Estimates, from a fitted model

# ML-estimated elastic stiffness c_44 [gigapascals]; ML-estimated volume per atom V₀ [Å³]
Sr3Si19, 52, 19.0